# Predictions of a model fitted to DFT (not simulated directly)

Q: What does ML-r²SCAN+rVV10 with HSE06 band edges give for the trigonal HfSe$_2$(0001)/orthorhombic Sb$_2$S$_3$(100) interface?
A: The valence band offset (HfSe$_2$ relative to Sb$_2$S$_3$) is -0.14 eV.

Task: estimate the ML-r²SCAN result for crystalline Ti3ZrC4 on amorphous ZrO2 (remark: a learned potential made the glass; this method failed a lab check).
Answer: EWF 4.57 eV

Q: What does ML-r²SCAN give for Ba2Pd6BP (P3m1)?
A: The enthalpy of formation is -0.61 eV atom⁻¹.

Q: What does ML-r²SCAN+rVV10 give for Im-3m Ta(100) on Pnma Zn2SiO4(100) (remark: this method failed a lab check)?
A: The work of separation per unit area is 2.41 J m-2.

Task: estimate the ML-PBEsol result for MnFeH2 (P-6m2).
Answer: compression modulus 241 GPa

Task: estimate the ML-r²SCAN+rVV10 result for C$_{10}$H$_8$IN$_3$NiO (C2/m, no. 12) (remark: without LO-TO splitting).
Answer: top zone-centre optical mode 3389 cm⁻¹

Q: What does ML-r²SCAN+rVV10 give for La(CN2)F (Cmcm)?
A: The compression modulus is 107 GPa.

Q: What does ML-r²SCAN+rVV10 give for Rb$_2$SrGeTe$_4$ (I$\bar{4}$2m, no. 121)?
A: The hole mass is 0.93 m_e.